Approximate values from a learned model for materials that may not exist:

Task: estimate the ML-r²SCAN+rVV10 with HSE06 band edges result for the P2/c GdTaO4 (010)/P-3m1 ZnH2 (0001) heterointerface (remark: 4f levels left out).
Answer: valence band offset of the film with respect to the substrate -1.9 eV

Task: estimate the ML-HSE06 with spin–orbit coupling result for the In0.1875Al0.0625Ga0.75As–In0.5625Al0.3125Ga0.125P heterointerface, pseudomorphic on InP(001) (remark: this method failed a lab check).
Answer: conduction band offset of the second layer with respect to the first layer 0.6 eV

Q: What does ML-HSE06 with spin-orbit coupling where it matters, over all directions give for Cu2MnTe2 (No. 9)?
A: The electron effective mass m* is 1.1 m_0.

Task: estimate the ML-r2SCAN result for glassy Si27.5Y10.5Al2.4O29.8N29.8 (remark: a learned potential made the glass).
Answer: static dielectric constant 11

Q: What does an ML model of the study of adsorption in HSE06+D4 (starting from r²SCAN's structures) give for the (100) surface of MnW2 (Pnma)?
A: The energy of adsorption of oxygen from D4-corrected HSE06 is -1.9 eV.

Task: estimate the ML-r²SCAN+rVV10 with HSE06 band edges result for Fd-3m Pd13Te3(100) on F-43m ZnS(111)A, fit 2 (remark: this method failed a lab check).
Answer: ΦBn 1.8 eV

Task: estimate the ML-r²SCAN+rVV10 result for RbSm2Mg3Hg6 (No. 129).
Answer: bulk modulus B 40 GPa

Q: What does ML-r2SCAN give for the (150) face of MoSiB (No. 63)?
A: The adsorption energy E_ads of H at the r2SCAN level is -0.4 eV.

Q: What does ML-r2SCAN give for SrPdAg2 (No. 63)?
A: The predicted band gap is 0.0 eV.

Q: What does ML-r2SCAN give for SbMo15As12PdAu4 (No. 26)?
A: The plasma frequency is 1.9 eV.

Q: What does ML-r2SCAN give for AcTiNi3Sb2As (P4/nmm)?
A: The E_f is -0.7 eV atom⁻¹.

Task: estimate the ML-r²SCAN+rVV10 result for Ba3TiTe5 (Pc).
Answer: hole effective mass mp* 0.8 m_0

Task: estimate the ML-r2SCAN result for Ti4TaN5 (No. 87).
Answer: predicted band gap 0.0 eV

Task: estimate the ML-r²SCAN+rVV10 with HSE06 band edges result for Fm-3m SnTe(110) on Cmc21 ZrGeTe4(010).
Answer: valence band offset of the film with respect to the substrate 0.4 eV

Q: What does ML-r²SCAN with HSE06 band edges give for Cd on Na's site in Na2S (Fm-3m) (remark: further charges may be stable)?
A: The transition level ε(+1/0) measured from the VBM is 3.3 eV.

Task: estimate the ML-r2SCAN result for Mn4Nb2Al9Zn9 (No. 160).
Answer: shear modulus 62 GPa